Machine-learning estimates, not calculations

Crystal & Symmetry & System & Method & Result \\
\hline
α-Al2O3 & R-3c & Mg on Al's site next to Nb on Al's site & estimated DFT-HSE06 & complex binding energy for (Mg_Al–Nb_Al)× from Mg_Al′ + Nb_Al• (positive = bound) 0.56 eV \\
AlN & - & phosphorus–carbon defect pair (P_Al–C_Al) & ML-predicted DFT-HSE06 & complex binding energy for Fermi level at the conduction band minimum (positive = bound) 1.01 eV \\
GaN & - & antimony–carbon defect pair (Sb_Ga–C_Ga) & ML-estimated DFT-HSE06 & complex binding energy for (C_Ga–Sb_Ga)• from C_Ga• + Sb_Ga•• + 2 e⁻ (positive = bound) 1.26 eV \\
orthorhombic HfO₂ & Pca2₁, No. 29 & lithium–carbon defect pair (Liᵢ–C_O) & ML-estimated DFT-HSE06 & complex binding energy for (C_O–Liᵢ)′′′ from C_O′′ + Liᵢ′ (positive = bound) 0.23 eV \\
bixbyite In₂O₃ & Ia-3, No. 206 & fluorine–nickel defect pair (Fᵢ–Ni_In) & ML-predicted DFT-HSE06 & complex binding energy for neutral pair from neutral constituents (positive = bound) 0.65 eV \\
molybdenite (MoS₂) & P6₃/mmc, No. 194 & zinc–silver defect pair (Zn_Mo–Ag_Mo) & estimated DFT-HSE06 & complex binding energy for (Ag_Mo–Zn_Mo)′ from Ag_Mo× + Zn_Mo′ (positive = bound) 0.95 eV \\
monoclinic InGaZnO₄ & P2/m, No. 10 & manganese–aluminum defect pair (Mn_Zn–Al_Zn), alloy with ordered site occupancy & ML-estimated DFT-HSE06 & complex binding energy for (Al_Zn–Mn_Zn)••• from Al_Zn• + Mn_Zn•• (positive = bound) -0.6 eV \\
3C-SiC & - & tungsten–phosphorus defect pair (W_C–P_Si) & surrogate DFT-HSE06 & complex binding energy for neutral pair from neutral constituents (positive = bound) 0.6 eV \\
cubic CaF₂ & Fm-3m, No. 225 & copper–yttrium defect pair (Cuᵢ–Y_Ca) & ML-DFT-HSE06 & complex binding energy for (Y_Ca–Cuᵢ)••• from Y_Ca• + Cuᵢ•• (positive = bound) -0.8 eV \\
anatase TiO₂ & - & chlorine–silicon defect pair (Clᵢ–Si_O) & surrogate DFT-HSE06 & complex binding energy for (Si_O–Clᵢ)••••••• from Si_O•••••• + Clᵢ• (positive = bound) -0.07 eV \\
zinc-blende GaAs & F-43m & Cl on As's site next to a vacancy of As & surrogate DFT-HSE06 & complex binding energy for (Cl_As–V_As)••• from Cl_As•• + V_As• (positive = bound) -0.14 eV \\
α-quartz SiO₂ & P3₂21, No. 154 & nitrogen–carbon defect pair (Nᵢ–C_O) & estimated DFT-HSE06 & complex binding energy for (C_O–Nᵢ)′′′ from C_O′′ + Nᵢ′ (positive = bound) -0.86 eV \\
diamond cubic Si & Fd-3m & P on Si's site next to interstitial vanadium (V, which isn't a vacancy) & surrogate DFT-HSE06 & complex binding energy for (P_Si–vanadiumᵢ)•• from P_Si• + vanadiumᵢ• (positive = bound) -0.3 eV \\
cubic Y₂O₃ & - & phosphorus–phosphorus defect pair (P_O–P_O) & ML-DFT-HSE06 & complex binding energy for (P_O–P_O)• from P_O× + P_O• (positive = bound) 2.85 eV \\
Ge & - & fluorine–copper defect pair (Fᵢ–Cuᵢ) & ML-estimated DFT-HSE06 & complex binding energy for neutral pair from neutral constituents (positive = bound) 1.21 eV \\
tetragonal SrTiO₃ & - & chromium–aluminum defect pair (Crᵢ–Al_Sr) & surrogate DFT-HSE06 & complex binding energy for (Al_Sr–Crᵢ)••••• from Al_Sr• + Crᵢ••• + h⁺ (positive = bound) 0.65 eV \\
monoclinic ordered Hf₀.₅Zr₀.₅O₂ & Pc, No. 7 & silicon–gallium defect pair (Si_Zr–Ga_Zr), alloy with ordered site occupancy & estimated DFT-HSE06 & complex binding energy for (Ga_Zr–Si_Zr)• from Ga_Zr× + Si_Zr• (positive = bound) 0.55 eV \\
cubic C & Fd-3m, No. 227 & tin–silicon defect pair (Sn_C–Si_C) & surrogate DFT-HSE06 & complex binding energy for (Si_C–Sn_C)• from Si_C× + Sn_C× + h⁺ (positive = bound) -2 eV \\
m-ZrO₂ & - & phosphorus–copper defect pair (P_Zr–Cu_Zr) & estimated DFT-HSE06 & complex binding energy for (Cu_Zr–P_Zr)•• from Cu_Zr• + P_Zr• (positive = bound) 0.82 eV \\
rutile GeO₂ & P4₂/mnm, No. 136 & lithium–fluorine defect pair (Li_Ge–F_O) & ML-DFT-HSE06 & complex binding energy for neutral pair from neutral constituents (positive = bound) 4.32 eV \\
zinc-blende Si₀.₅Ge₀.₅ & - & lithium–arsenic defect pair (Liᵢ–As_Si), alloy with ordered site occupancy & ML-DFT-HSE06 & complex binding energy for neutral pair from neutral constituents (positive = bound) 0.16 eV \\
cuprite (Cu₂O) & - & hydrogen–barium defect pair (Hᵢ–Ba_Cu) & surrogate DFT-HSE06 & complex binding energy for (Ba_Cu–Hᵢ)• from Ba_Cu• + Hᵢ× (positive = bound) 0.15 eV \\
2H-WS₂ & - & indium–carbon defect pair (In_W–C_W) & ML-DFT-HSE06 & complex binding energy for (C_W–In_W)′′′ from C_W′ + In_W′′ (positive = bound) -0.2 eV \\
beta-Ga₂O₃ & - & boron–aluminum defect pair (B_Ga–Al_Ga) & estimated DFT-HSE06 & complex binding energy for (Al_Ga–B_Ga)× from Al_Ga× + B_Ga× (positive = bound) 0.01 eV \\
2H-WSe₂ & - & vacancy–sulfur defect pair (V_W–S_Se) & ML-estimated DFT-HSE06 & complex binding energy for neutral pair from neutral constituents (positive = bound) 0.35 eV \\
CdTe & - & potassium–phosphorus defect pair (Kᵢ–P_Te) & surrogate DFT-HSE06 & complex binding energy for neutral pair from neutral constituents (positive = bound) 2 eV \\
MgO & Fm-3m & Lu on Mg's site next to Mn on Mg's site & estimated DFT-HSE06 & complex binding energy for (Lu_Mg–Mn_Mg)••• from Lu_Mg• + Mn_Mg•• (positive = bound) -0.76 eV \\
ceria (CeO2) & Fm-3m & Ca on Ce's site next to Sr on Ce's site & surrogate DFT-HSE06 & complex binding energy for neutral pair from neutral constituents (positive = bound) 1.02 eV \\
zinc-blende InP & F-43m & Nb on In's site next to interstitial Li & ML-predicted DFT-HSE06 & complex binding energy for (Nb_In–Liᵢ)••• from Nb_In•• + Liᵢ• (positive = bound) -0.62 eV \\
ZnTe & - & iron–vacancy defect pair (Feᵢ–V_Te) & ML-DFT-HSE06 & complex binding energy for (V_Te–Feᵢ)••• from V_Te•• + Feᵢ• (positive = bound) -0.3 eV \\
β-Si3N4 & P63/m & Hf on Si's site next to a vacancy of N & ML-estimated DFT-HSE06 & complex binding energy for (Hf_Si–V_N)••• from Hf_Si× + V_N••• (positive = bound) 1.05 eV \\
AlAs & - & sodium–carbon defect pair (Naᵢ–Cᵢ) & ML-DFT-HSE06 & complex binding energy for Fermi level at the conduction band minimum (positive = bound) 1.31 eV \\